ML-r²SCAN+rVV10 predicts that Bi2Se [P-3m1] has an elastic constant (C44) of 22.4 GPa.
ML-r2SCAN gives Sm5Zr2Fe4CoCu2 [I4/mmm] an elastic constant (C44) of 21.5 GPa.
ML-r²SCAN+rVV10 predicts that La2SbS [Im-3m] has an elastic constant (C44) of 28.1 GPa.
ML-r2SCAN gives Al7V3ZnRh6 [Cmcm] an elastic constant (C44) of 102.9 GPa.
ML-r2SCAN predicts that TaNb2B4 [Immm] has an elastic constant (C44) of 230.8 GPa.
ML-r2SCAN gives Cu3O [P-31m] an elastic constant (C44) of 28.7 GPa.
ML-r²SCAN+rVV10 gives Ni4Sb3Se [P2/c] an elastic constant (C44) of 50.1 GPa.
ML-r2SCAN predicts that ZrRhZn5 [P4/mmm] has an elastic constant (C44) of 66.2 GPa.
ML-r2SCAN gives CuPtAs [Cmmm] an elastic constant (C44) of 21.5 GPa.
ML-r2SCAN predicts that CoAuIn4 [Cm] has an elastic constant (C44) of 26.4 GPa.
ML-r²SCAN+rVV10 and r²SCAN gives Mg4Se3O [Pmm2] an elastic constant (C44) of 25.1 GPa.
ML-r²SCAN+rVV10 predicts that Lu8TeSe4F [R3] has an elastic constant (C44) of 41.9 GPa.
ML-r²SCAN+rVV10 predicts that CaSmInAgSb3 [R3m] has an elastic constant (C44) of 21.5 GPa.
ML-r²SCAN+rVV10 gives Se6H4Cl2CuN2S [P21/m] an elastic constant (C44) of 9.8 GPa.
ML-r²SCAN+rVV10 gives Y4Se2S [R-3m] an elastic constant (C44) of 50.4 GPa.
ML-r2SCAN predicts that RbLi4S3 [P4/mmm] has an elastic constant (C44) of 16.9 GPa.
ML-r2SCAN predicts that BaSiB2O6 [P1] has an elastic constant (C44) of 34.6 GPa.
ML-r2SCAN gives Mg3Zr4In2 [C2/m] an elastic constant (C44) of 51.1 GPa.
ML-r2SCAN gives Zr5ZnS4 [R-3m] an elastic constant (C44) of 71.9 GPa.
ML-r2SCAN gives Ta2NbC2 [R-3m] an elastic constant (C44) of 161.0 GPa.
ML-r²SCAN+rVV10 predicts that Ta4Ti6InTe6 [C2/m] has an elastic constant (C44) of 26.9 GPa.
ML-r²SCAN+U gives SrAcFeTaO6 [P21] an elastic constant (C44) of 63.5 GPa.
ML-r2SCAN gives Ba6YRh(EuO3)6 [R-3] an elastic constant (C44) of 45.5 GPa.
ML-r2SCAN gives CuLaZn10 [Pmmm] an elastic constant (C44) of 54.7 GPa.
ML-r2SCAN predicts that MoFeCoNi [Pmmm] has an elastic constant (C44) of 154.9 GPa.
ML-r2SCAN gives V8Ti4CP3 [P63/mcm] an elastic constant (C44) of 109.6 GPa.
ML-r2SCAN gives Sr3CaTa2O9 [P-3m1] an elastic constant (C44) of 62.3 GPa.
ML-r2SCAN predicts that Sc2NbGaAg [P4mm] has an elastic constant (C44) of 56.0 GPa.
ML-r2SCAN predicts that Na14Ba14CrN6 [Fm-3m] has an elastic constant (C44) of 6.6 GPa.
ML-r2SCAN predicts that Mg5TiGa3IrRh6 [P4/mmm] has an elastic constant (C44) of 90.2 GPa.
ML-r2SCAN gives ThNbS2O [P-6m2] an elastic constant (C44) of 59.1 GPa.
ML-r²SCAN+rVV10 and r²SCAN gives Sr4O3Se [Pmn21] an elastic constant (C44) of 28.3 GPa.